Estimates for ideal, clean interfaces

Crystal & Functional & Remark & Result \\
\hline
Fm-3m Co2MnSn(100) on P4/mmm Ba2Nb5O9(001) & ML-predicted r²SCAN+rVV10 & - & ideal work of separation (W$_{sep}$) 2.89 J/m^2 \\
P63/mmc Zr2InN(0001) on R-3 MnTiO3(0001) & ML-predicted r²SCAN+rVV10 & this method failed a lab check: work of separation & ideal work of separation (W$_{sep}$) 2.86 J/m^2 \\
P-6m2 WC(10-10) on P-3m1 CaMg2Sb2(10-11) & ML-predicted r²SCAN+rVV10 & this method failed a lab check: work of separation & ideal work of separation (W$_{sep}$) 1.23 J/m^2 \\
P63/mmc V2AlC(0001) on Cmcm BaPd(010) & ML-predicted r²SCAN+rVV10 & - & ideal work of separation (W$_{sep}$) 1.82 J/m^2 \\
KMgF$_{3}$(100) [Pm$\bar{3}$m] deposited on NaYS$_{2}$(0001) [R$\bar{3}$m] & ML-predicted r²SCAN+rVV10 & - & ideal work of separation (W$_{sep}$) 0.75 J/m^2 \\
film of In(101) on β-gallia-structured Ga$_{2}$O$_{3}$(100) & ML-predicted r²SCAN+rVV10 & this method failed a lab check: a work of adhesion's change between two substrates & separation work 0.48 J/m^2 \\
Pm-3m ZrRh3(110) on R-3m Bi3Se4(0001) & ML-predicted r²SCAN+rVV10 & - & ideal work of separation (W$_{sep}$) 2.82 J/m^2 \\
LaSb(100) [Fm$\bar{3}$m] deposited on PtSn$_{2}$(110) [Fm$\bar{3}$m] & ML-predicted r²SCAN+rVV10 & - & ideal work of separation (W$_{sep}$) 1.16 J/m^2 \\
TaB(010) [Cmcm] deposited on PbSe(100) [Fm$\bar{3}$m] & ML-predicted r²SCAN+rVV10 & this method failed a lab check: work of separation & ideal work of separation (W$_{sep}$) 2.62 J/m^2 \\
Fe$_{3}$Al$_{2}$Si$_{4}$(001) [Cmcm] deposited on InSe(0001) [P6$_{3}$/mmc] & ML-predicted r²SCAN+rVV10 & this method failed a lab check: work of separation & ideal work of separation (W$_{sep}$) 1.09 J/m^2 \\
P63/mmc Cd(10-11) on Pm-3m CsAu(110) & ML-predicted r²SCAN+rVV10 & this method failed a lab check: work of separation & ideal work of separation (W$_{sep}$) 0.78 J/m^2 \\
GaN(10$\bar{1}$0) [P6$_{3}$mc] deposited on Bi$_{2}$SiO$_{5}$(110) [Cmc2$_{1}$] & ML-predicted r²SCAN+rVV10 & - & ideal work of separation (W$_{sep}$) 1.65 J/m^2 \\
ThSe(100) [Fm$\bar{3}$m] deposited on ScN(100) [Fm$\bar{3}$m] & ML-predicted r²SCAN+rVV10 & this method failed a lab check: work of separation & ideal work of separation (W$_{sep}$) 0.71 J/m^2 \\
AuSn4(110)/Tl2PtCl6(110) & ML-predicted r²SCAN+rVV10 & this method failed a lab check: work of separation & ideal work of separation (W$_{sep}$) 0.47 J/m^2 \\
TiH$_{2}$(101) [I4/mmm] deposited on HfIr$_{3}$(110) [Pm$\bar{3}$m] & ML-predicted r²SCAN+rVV10 & - & ideal work of separation (W$_{sep}$) 4.33 J/m^2 \\
NaHoS$_{2}$(0001) [R$\bar{3}$m] deposited on CaMg$_{2}$Sb$_{2}$(0001) [P$\bar{3}$m1] & ML-predicted r²SCAN+rVV10 & - & ideal work of separation (W$_{sep}$) 0.67 J/m^2 \\
Ca$_{3}$SnO(110) [Pm$\bar{3}$m] deposited on TlI(010) [Cmcm] & ML-predicted r²SCAN+rVV10 & - & ideal work of separation (W$_{sep}$) 0.68 J/m^2 \\
film of Zr(0001) on MgTiO$_{3}$(10$\bar{1}$4) & ML-predicted r²SCAN+rVV10 & this method failed a lab check: a work of adhesion's change between two substrates & separation work 2.06 J/m^2 \\
film of La(111) on YF$_{3}$(010) & ML-predicted r²SCAN+rVV10 & this method failed a lab check: a work of adhesion's change between two substrates & separation work 0.7 J/m^2 \\
Rb$_{2}$PtS$_{2}$(011) [Immm] deposited on ThSiO$_{4}$(100) [I4$_{1}$/amd] & ML-predicted r²SCAN+rVV10 & - & ideal work of separation (W$_{sep}$) 0.95 J/m^2 \\
TaC(100) [Fm$\bar{3}$m] deposited on Nb$_{3}$Al$_{2}$C(100) [P4$_{1}$32] & ML-predicted r²SCAN+rVV10 & - & ideal work of separation (W$_{sep}$) 3.23 J/m^2 \\
Ba$_{2}$HfS$_{4}$(001) [I4/mmm] deposited on BaWO$_{4}$(001) [I4$_{1}$/a] & ML-predicted r²SCAN+rVV10 & - & ideal work of separation (W$_{sep}$) 0.52 J/m^2 \\
ZrRh$_{3}$(100) [Pm$\bar{3}$m] deposited on LiBr(100) [Fm$\bar{3}$m] & ML-predicted r²SCAN+rVV10 & this method failed a lab check: work of separation & ideal work of separation (W$_{sep}$) 0.94 J/m^2 \\
Mo$_{5}$Ge$_{3}$(110) [I4/mcm] deposited on TaSe$_{3}$(001) [P2$_{1}$/m] & ML-predicted r²SCAN+rVV10 & - & ideal work of separation (W$_{sep}$) 2.05 J/m^2 \\